Learned estimates of DFT results for possibly hypothetical materials.

BiIn2SbS4 (P4/mmm, #123); ML-r2SCAN+rVV10; formation energy -0.4 eV/atom
Th2CBi2 (R-3m, #166), (01-15) facet; ML-r2SCAN+rVV10; work function 3.7 eV